* Al<sub>0.8125</sub>In<sub>0.1875</sub>As/GaSb<sub>0.1875</sub>As<sub>0.8125</sub> heterojunction, strained to Ge (110): ML-HSE06 + spin-orbit coupling (remark: this method failed a lab check) electron barrier from the first layer into the second -0.04 eV
* GaAs/In0.1875Al0.0625Ga0.75As on AlAs0.125P0.875(110): ML-HSE06 + spin-orbit coupling (remark: this method failed a lab check) electron barrier from the first layer into the second -0.21 eV
* Al0.0625Ga0.9375N/In0.1875Al0.625Ga0.1875N on Al0.1875Ga0.8125N(10−10): ML-HSE06 + spin-orbit coupling (remark: this method failed a lab check) electron barrier from the first layer into the second 0.03 eV
* AlAs/Ga<sub>0.375</sub>In<sub>0.625</sub>As heterojunction, strained to Al<sub>0.5</sub>Ga<sub>0.5</sub>As (001): ML-HSE06 + spin-orbit coupling (remark: this method failed a lab check) electron barrier from the first layer into the second -0.61 eV